So the ML-estimated elastic constant C11 of CrPdNi is 238 GPa.
The ML-estimated second-order elastic constant C11 of the holmium mercury oxide Ho6HgO10 is of order 200 gigapascals.
We take the ML-estimated elastic stiffness constant C11 of Mg2Ge0.7Si0.3 to be 130 GPa.
# room-temperature ML-estimated elastic constant C11 for Mg0.9Mn0.1O2H2
value = '122 GPa'